Estimates, from a fitted model

Each compound, then its ML-estimated melting point [K]
PtBr2 (platinum bromide) is 680
Zn7Si25 (zinc silicide) is 1000
TlC2Te3.69S0.31 is 630
Rb4TeCl6 is 760
intermetallic Li3Ir is 950
Co2O3 (cobalt oxide) is 1800
NaZrSN is 1800
Rb3PrI6 (rubidium praseodymium iodide) is 880
I0.08Ni0.92 is 1600
FeSb2F9 is 640
PF4.6H0.4 is 210
cubic intermetallic CeIn (space group Pm-3m) is 1500
CsBaCl3 (cesium barium chloride) is 1100
FeAs2S4 is 820
KSr2IO2 (space group P21/m) is 1500
BPt3 is 1500
AgGe3I13 is 450
intermetallic MgFe is 1200
NaLuP2O6 is 1400
Gd2Bi3SBr13 is 750
intermetallic NiRh7 is 1900
N6Ag4O2 is 540
Na8ZrO6 (sodium zirconium oxide) is 1500
hexagonal intermetallic MgRu2 (space group P63/mmc) is 1700
Fe6Nb5 is 1700
PbI4 (lead iodide) is 520
Ho1.83Ta14.7Nb0.3O32 is 2200
orthorhombic LuC2Pt (space group Amm2) is 1900
SeF4 is 250
SmLuO3 is 2500
Ti2PdO6 is 1800
CsTl4H3W2Cl16 is 540